Neither calculated nor measured, every value below is a machine-learned model's estimate of what the named method would find. Some random noise has been added.

Estimated r2SCAN | an interstitial Ta atom in the interfacial region of amorphous Lu0.8Ti0.2O1.6/Si(001) (remark: an idealized interface; a learned potential made the glass) | interfacial segregation energy | about 0.50 eV
For the bulk-to-interface segregation energy for the Ag interstitial sitting between the Cu film and the Si(111) surface (remark: an idealized interface), the estimated r2SCAN value is about -0.6 eV.
Result for an extra Ag atom between lattice sites located at the Si(110)/ZrGa boundary (remark: an idealized interface), estimated r2SCAN level, bulk-to-interface segregation energy: about -1.93 eV.
According to estimated r2SCAN, the interfacial dopant segregation energy for an extra Au atom between lattice sites at the plane of contact between HfSi and SiGe(110) (remark: an idealized interface) equals -2.6 eV.
Estimated r2SCAN segregation energy (dopant energy at the best interface site minus that inside the semiconductor) for the Co interstitial at the V4As3 (relaxed from COD 1527137)/Si(111) interface (remark: an idealized interface): -2.57 eV.
The short answer is that the estimated r2SCAN interfacial segregation energy for N occupying one Si site at the Si(001) face beneath a layer of amorphous HfTiO4 (remark: an idealized interface; a learned potential made the glass) is about -1.72 eV.
We consider Li at an interstitial site located at the Si(001)/amorphous Y0.8Sr0.2O1.4 boundary (remark: an idealized interface; a learned potential made the glass), for which the estimated r2SCAN dopant segregation energy (positive if the dopant prefers the semiconductor interior to every interface site) is -0.5 eV.
Estimated r2SCAN predicts the segregation energy per dopant atom for Co at an interstitial site at the Yb3Ge5 (AlB2 type with ordered vacancies)/Si(111) interface (remark: an idealized interface) to be -0.8 eV.
The short answer is that the estimated r2SCAN interfacial segregation energy for the amorphous La0.6Al0.4O1.5/Ge(001) heterointerface hosting Te substituting for Ge (remark: an idealized interface; a learned potential made the glass) is -1.4 eV.
The estimated r2SCAN segregation energy (final minus initial energy as the dopant leaves the semiconductor interior for the best interface site) for an extra Ru atom between lattice sites at the PtSi/SiGe(110) interface (remark: an idealized interface) is about -1.67 eV.
